1. O15Sn4Zr5 (space group P-1), T = 300 K: ML-r2SCAN+rVV10 lattice heat diffusivity 1.6 mm²/s
2. Cs2MoF6 (space group P-3m1), at 300 K: ML-r2SCAN+U+rVV10 lattice heat diffusivity 0.5 mm²/s
3. Ca3YRhO6 (space group R-3c), at 300 K: ML-r2SCAN meta-GGA lattice heat diffusivity 1.3 mm²/s
4. Cu2O5SiSr (space group C2/m), T = 300 K: ML-r2SCAN+U lattice heat diffusivity 1.2 mm²/s
5. Pd2TiO6 (space group C2/m), at 300 K: ML-r2SCAN+rVV10 lattice heat diffusivity 14 mm²/s
6. Fe4HgO8Zn (space group R3m), T = 300 K: ML-r2SCAN+U lattice heat diffusivity 1.7 mm²/s
7. Pt2S3Sr (space group P4_12_12), T = 300 K: ML-r2SCAN meta-GGA lattice heat diffusivity 0.8 mm²/s
8. Cl8K6Mg (space group P6_3/mmc), T = 300 K: ML-r2SCAN meta-GGA lattice heat diffusivity 0.7 mm²/s
9. AgIn2NaO4 (space group P-1), T = 300 K: ML-r2SCAN meta-GGA lattice heat diffusivity 3.3 mm²/s
10. La15O16S8Se4Tc (space group Pmm2), T = 300 K: ML-r2SCAN meta-GGA lattice heat diffusivity 1.3 mm²/s
11. KBa7Sb3Te3 (space group R3), at 300 K: ML-r2SCAN+rVV10 lattice heat diffusivity 1.4 mm²/s
12. CaF6Ir (space group P-1), T = 300 K: ML-r2SCAN meta-GGA lattice heat diffusivity 0.8 mm²/s